# Predictions of a model fitted to DFT for materials that may not exist (not calculations)

compound  theory  remark  ε<sub>s</sub>
amorphous Sn65Zn24Hf11 oxide  ML-DFT (r2SCAN)  a learned potential made the glass  15
a-Zr<sub>0.39</sub>La<sub>0.38</sub>Si<sub>0.23</sub>O<sub>x</sub>N<sub>y</sub> (N/(N+O) = 0.1)  ML-DFT (r2SCAN)  a learned potential made the glass  20
a-ZnO-SiO<sub>2</sub> (26 mol% SiO<sub>2</sub>, balance ZnO)  ML-DFT (r2SCAN)  a learned potential made the glass  10
amorphous Y46Si29Fe25 oxide  ML-DFT (r2SCAN)  a learned potential made the glass  13
a-Hf<sub>0.53</sub>Si<sub>0.41</sub>Zr<sub>0.06</sub>O<sub>2</sub>  ML-DFT (r2SCAN)  a learned potential made the glass  11
amorphous Sb30Ga70  ML-DFT (r2SCAN)  a learned potential made the glass  24
a-Al<sub>2</sub>O<sub>3</sub>-Ta<sub>2</sub>O<sub>5</sub>-SiO<sub>2</sub> (39.6 mol% Ta<sub>2</sub>O<sub>5</sub> and 11.3 mol% SiO<sub>2</sub>, balance Al<sub>2</sub>O<sub>3</sub>)  ML-DFT (r2SCAN)  a learned potential made the glass  11
a-Pb<sub>29</sub>As<sub>26</sub>Te<sub>24</sub>Si<sub>21</sub>  ML-DFT (r2SCAN)  a learned potential made the glass  25
a-Nb<sub>2</sub>O<sub>5</sub>-HfO<sub>2</sub>-Ta<sub>2</sub>O<sub>5</sub> (23 mol% HfO<sub>2</sub> and 8.8 mol% Ta<sub>2</sub>O<sub>5</sub>, balance Nb<sub>2</sub>O<sub>5</sub>)  ML-DFT (r2SCAN)  a learned potential made the glass  22
a-W<sub>0.54</sub>In<sub>0.23</sub>Al<sub>0.23</sub>O<sub>x</sub>N<sub>y</sub> (N/(N+O) = 0.1)  ML-DFT (r2SCAN)  a learned potential made the glass  11
a-La<sub>2</sub>O<sub>3</sub>-SiO<sub>2</sub> (29.1 mol% SiO<sub>2</sub>, balance La<sub>2</sub>O<sub>3</sub>)  ML-DFT (r2SCAN)  a learned potential made the glass  23
a-La<sub>2</sub>O<sub>3</sub>-Ta<sub>2</sub>O<sub>5</sub>-BaO (24.3 mol% Ta<sub>2</sub>O<sub>5</sub> and 13.1 mol% BaO, balance La<sub>2</sub>O<sub>3</sub>)  ML-DFT (r2SCAN)  a learned potential made the glass  23
a-H<sub>32</sub>N<sub>28</sub>Si<sub>22</sub>O<sub>18</sub> (mass density 2.432 g cm⁻³)  ML-DFT (r2SCAN)  a learned potential made the glass  5.6
a-Te<sub>46</sub>Sb<sub>22</sub>Ge<sub>21</sub>Se<sub>11</sub>  ML-DFT (r2SCAN)  a learned potential made the glass  37
a-SiO<sub>2</sub>-Al<sub>2</sub>O<sub>3</sub>-ZnO (21.3 mol% ZnO and 18.3 mol% Al<sub>2</sub>O<sub>3</sub>, balance SiO<sub>2</sub>)  ML-DFT (r2SCAN)  a learned potential made the glass  6.2
amorphous Ge39Sn17Se41Te3  ML-DFT (r2SCAN)  a learned potential made the glass  30